Machine-learning estimates for possibly hypothetical materials (not simulated directly).

Y₂B (R-3m, No. 166) / ML-r2SCAN+rVV10 / minimum Drude plasma frequency over polarization directions 1.72 eV
monoclinic MoTe₂(001) covered by 3C-Ag(111) / ML-r2SCAN+rVV10 / work function difference (Ag minus MoTe₂) -0.25 eV